Surrogate-model predictions

When As on Si's site next to Mg on Si's site in β-Si3N4 is calculated with surrogate HSE06 (remark: shallow levels aren't counted), the ε(+1/0) above the valence band maximum is 0.16 eV.